cubic Al1 Au1 In1 La1 in F-43m, No. 216
functional: ML-r2SCAN meta-GGA
intraband plasma frequency: 4.7 eV

tetragonal Cu3 Nb1 Pt2 Ta1 in P4/mmm, No. 123
functional: ML-r2SCAN meta-GGA
intraband plasma frequency: 4.7 eV

Dy2Fe12P7 in P-6
functional: ML-r2SCAN meta-GGA
intraband plasma frequency: 1.0 eV

HfV14W in Cmmm
functional: ML-r2SCAN meta-GGA
intraband plasma frequency: 4.5 eV

Sc2TaIr9 in P4/mmm
functional: ML-r2SCAN meta-GGA
intraband plasma frequency: 5.4 eV

HgGe10Te12 in P4/mmm
functional: ML-r2SCAN+rVV10
intraband plasma frequency: 2.8 eV

tetragonal Al2 Ir1 Mn1 in I4/mmm, No. 139
functional: ML-r2SCAN meta-GGA
intraband plasma frequency: 3.7 eV

SmV2Cr2NiGe5 in Pmn21
functional: ML-r2SCAN meta-GGA
intraband plasma frequency: 1.4 eV